Rough figures, taken from calculations and perturbed at random

## α-Al2O3 (space group R-3c), Ge on Al's site next to Ge on Al's site
approximate HSE06 results
transition level above valence band (0/-2): 6 eV

## gallium(III) arsenide, As_{Ga}-In_{Ga} complex
approximate HSE06 results
transition level above valence band (+2/+1): 0.45 eV

## alpha-quartz SiO2 (space group P3221), Zr on Si's site next to interstitial O
approximate HSE06 results
transition level above valence band (0/-1): 3.6 eV

## monoclinic ZrO2 (space group P21/c), Ge on Zr's site
approximate HSE06 results
transition level above valence band (+1/0): 0.7 eV

## diamond cubic Si (space group Fd-3m), S on Si's site
approximate HSE06 results
transition level above valence band (+2/+1): 0.53 eV

## cubic scandium(III) oxide, V_{Sc} center
approximate HSE06 results
remark: the host may rearrange around v_Sc(+1)
transition level above valence band (+1/0): 0.86 eV

## gallium(III) nitride, Zn_{Ga}-V_{Ga} complex
approximate HSE06 results
remark: Zn_Ga–v_Ga(-4) may not be converged; Zn_Ga–v_Ga can rearrange into a lower defect
transition level above valence band (-3/-4): 3.5 eV

## 4H-SiC (space group P63mc), P on Si's site next to S on C's site
approximate HSE06 results
transition level above valence band (+2/+1): 1.31 eV

## monoclinic HfO2 (space group P21/c), C on O's site next to Ca on Hf's site
approximate HSE06 results
remark: the host may rearrange around C_O–Ca_Hf(+4)
transition level above valence band (+4/+2): 2.62 eV

## h-boron nitride, Mg_{B}-N_{B} complex
approximate HSE06 results
transition level above valence band (+2/+1): 0.28 eV

## wurtzite AlN (space group P63mc), Ti on Al's site next to Y on Al's site
approximate HSE06 results
transition level above valence band (0/-1): 4.58 eV